Surrogate-model predictions

Q: What does ML-predicted HSE give for a complex of the oxygen vacancy and a phosphorus-for-oxygen substitution (VO–PO) in theta-Al₂O₃?
A: The Eb (P_{O}[3+] + V_{O}[2+] -> (P_{O}–V_{O})[5+], positive = bound) is -2.15 eV.

Q: What does estimated HSE give for a complex of an iodine-for-oxygen substitution and a calcium-for-hafnium substitution (IO–CaHf) in m-HfO₂?
A: The Eb (Ca_{Hf}[0] + I_{O}[5+] + h⁺ -> (Ca_{Hf}–I_{O})[6+], positive = bound) is 2.35 eV.

Q: What does estimated HSE give for Ga on N's site next to interstitial K in wurtzite AlN (P63mc)?
A: The Eb (Ga_{N}[0] + Kᵢ[+] -> (Ga_{N}–Kᵢ)[+], positive = bound) is 0.49 eV.

Q: What does estimated HSE give for a complex of a nitrogen interstitial defect and a sulfur-for-oxygen substitution (Nᵢ–S_{O}) in quartz (O₂Si) (P3₂21)?
A: The Eb (S_{O}[+] + Nᵢ[2+] -> (S_{O}–Nᵢ)[3+], positive = bound) is 0.4 eV.